RbYS2 (10-14) (R-3m) with a bismuth diselenide (10-1) (C2/m) overlayer
functional: ML-r²SCAN+rVV10 with HSE06 band edges
VBO (BiSe2 relative to RbYS2): 0.7 eV

C4CaO12Zn3 (Pccn), substitutional Al impurity at the Zn site
functional: ML-HSE
remark: further charges may be stable
(+/0) charge transition level above the VBM: 5.0 eV

ReTi/a-SiO2 interface
functional: ML-r²SCAN
remark: a learned potential made the glass; this method failed a lab check
effective workfunction Φ_eff: 3.8 eV

InAlSb (In content 6.25%)/In0.125Al0.875As0.4375Sb0.5625 heterostructure, coherently strained to (001)-oriented GaSb
functional: ML-HSE06 + spin-orbit coupling
remark: this method failed a lab check
CBO (In0.125Al0.875As0.4375Sb0.5625 relative to In0.0625Al0.9375Sb): -0.2 eV

melt-quenched amorphous Ba0.55Zr0.45O1.45
functional: ML-r²SCAN+rVV10
remark: a learned potential made the glass
mass per unit volume: 5.3 g/cm^3

C2H7MgO8P (P21/c)
functional: ML-r²SCAN+rVV10
hole mass: 13 m₀

Ba3O9W2 (Pn-3)
functional: ML-r²SCAN+rVV10
predicted band gap: 3.9 eV

GeH3Si (C2/m)
functional: ML-r²SCAN
average electron effective mass: 0.4 m₀

CaHfO3 (Pnma), Ca and Hf on each other's sites, charge: 0
functional: ML-r²SCAN
antisite pair formation energy (nearby sites): 2.2 eV

Fm-3m Mg2Si(110) on P21/m HfSe3(10-1)
functional: ML-r²SCAN+rVV10
remark: this method failed a lab check
work of separation W_sep: 1.1 J/m²

Ca2ZrO4 (C2), interstitial O, in the growth that favours it most
functional: ML-r²SCAN with HSE06 band edges
remark: further charges may be stable
defect formation energy with EF halfway between the VBM and CBM: 1.2 eV

C4H10Cl2FeN2 (C2/c)
functional: ML-r²SCAN+rVV10 and HSE06
total (electronic + ionic) dielectric constant: 4.4